ML-r2SCAN gives Ba₁₆AlInGa₄ in P2/c a predicted bandgap energy of 0.00 eV.
ML-HSE06 + SOC predicts that Si₀.₅₃₁₂₅Ge₀.₄₆₈₇₅/Ge₀.₈₇₅Sn₀.₁₂₅, strained to Ge (001) (remark: this method failed a lab check) has a VBO (Si₀.₅₃₁₂₅Ge₀.₄₆₈₇₅ − Ge₀.₈₇₅Sn₀.₁₂₅) of -0.56 eV.
ML-r2SCAN gives KLa₅S₈ in P4₂nm a static dielectric constant κ of 17.8.
ML-r2SCAN predicts that zirconium-niobium-boron metallic glass (64 at.% Zr, 9 at.% Nb and 27 at.% B) (remark: a learned potential made the glass; the modulus is about 15% above a fully relaxed glass's) has a tensile modulus of 105 GPa.